# Neural-network predictions for known or invented materials (not simulated directly)

[ML-r2SCAN+U+rVV10 shifted to the HSE06 gap] Cl5 Cs3 Sr1 (I4/mcm): refractive index at 589 nm = 1.64
[ML-r²SCAN] YRh4Nb (F-43m): ε″ (interband, 2 eV) = 34.7
[ML-r2SCAN+rVV10] C15H12N4O4Se (P-1): V/N = 9.90 Å^3/atom
[ML-r2SCAN+U] Cr1 H1 Li1 Mg1 O5 (P21/c): mean vibrational frequency = 566 cm^-1
[ML-r²SCAN] Fr2 Mo1 Na2 Se5 (Pnma): A^U = 0.37
[ML-r²SCAN] Ca1 O6 Pd1 Te1 (P312): Fröhlich coupling constant α for holes = 3.6
[ML-r²SCAN] Sn2 Y3 Zn3 (Cmcm): total magnetic moment per atom = 0.020 Bohr magnetons per atom
[ML-r²SCAN] ordered Hg0.5Mg0.5O (P21/m): electron polaron stabilization energy = 70 meV
[ML-r²SCAN] Cr2 Hf1 Mn5 Te12 (Pmmm): max. phonon frequency = 220 cm^-1
[ML-r²SCAN] Ga3 Ir1 Sc1 (Pm-3m): ε″ (interband, 0.75 eV) = 33.7
[ML-HSE06] CaSrW2O8 (C2/m): total magnetic moment per atom = 0.000 Bohr magnetons per atom
[ML-r²SCAN] Cu2 Ir1 Ni2 (C2/c): square root of the mean-square Fermi velocity = 2.51 ×10⁵ m/s